Machine-learning estimates, not calculations

fluorite CaF2, K at a site normally held by Ca with one O atom in an interstitial position as its nearest neighbour by surrogate HSE06 => binding energy with pair and constituents neutral 1.32 eV